glassy cobalt-iron-tantalum-boron (45 at.% Co, 35 at.% Fe, 10 at.% Ta and 10 at.% B) by ML-r²SCAN (remark: a learned potential made the glass) -> gravimetric density 9.51 g/cc
In₅Ag₅Te₆Se₄ (I4̄2d, #122), iodine at the tellurium position by ML-HSE (remark: further charges may be stable) -> (-/0) acceptor level above the valence band 1.04 eV
Zn2S3O8 (C2/c), (001) surface, from the bulk band edges by ML-HSE -> IP 8.02 eV
Ta₁₂AlPbSb₂ (Fm3̄, #202) by ML-r²SCAN -> enthalpy of formation -0.05 eV/atom
HgZrO₃ (R3̄c, #167) by ML-r²SCAN+U and HSE06 -> high-frequency relative permittivity 5.26
glassy nickel-zirconium-silicon (51 at.% Ni, 22 at.% Zr and 27 at.% Si) by ML-r²SCAN (remark: a learned potential made the glass; the modulus is about 15% above a fully relaxed glass's) -> Young modulus 142 GPa
B₁₄H₁₀CdN₆Se₂ (P1̄, #2) by ML-r²SCAN+rVV10 -> CBM effective mass 2.27 m0
ordered MoSe₁.₅S₀.₅ (P3m1, #156), titanium at the molybdenum position by ML-r²SCAN+rVV10 with HSE06 band edges (remark: further charges may be stable) -> (-/0) acceptor level above the valence band 0.18 eV
lanthanum oxyfluoride (P4/nmm, #129), oxygen antisite on the fluorine site by ML-DD-RSH-CAM (remark: further charges may be stable) -> (0/+) donor level above the valence band 1.27 eV
P6/mmm YGa2(10-11) on R-3m CaGa2As2(11-20), fit 3 by ML-r²SCAN+rVV10 with HSE06 band edges (remark: this method failed a lab check) -> electron barrier height 0.76 eV
RuGe (P2₁/c, #14) by ML-r²SCAN -> unscreened plasma frequency 2.04 eV
Ni₂OsAl (P4/nmm, #129) by ML-r²SCAN -> unscreened plasma frequency 3.91 eV